Neural-network predictions for real and hypothetical materials:

When AgPrSiS4 (I-4) is calculated with ML-r2SCAN, the electronic permittivity is 6.20.